Estimated by a model fitted to DFT

Formula  Theory  Remark  Work of interfacial separation [J m-2]
Si(110) [Fd-3m] covered by TiN(100) [Fm-3m]  ML-predicted r2SCAN+rVV10  this method failed a lab check: work of separation  1.4
AlN(11-20) [P6₃mc] covered by Pd₃B(010) [Pnma]  ML-predicted r2SCAN+rVV10  this method failed a lab check: work of separation  2.2